Approximate values from a learned model.

Calculations on Al2Ga2Nd3O12Y in R-3m with ML-HSE06 yield an ion-clamped dielectric constant of 4.00. Calculations on NbO4Sc in C2/m with ML-r2SCAN yield an ion-clamped dielectric constant of 4.34.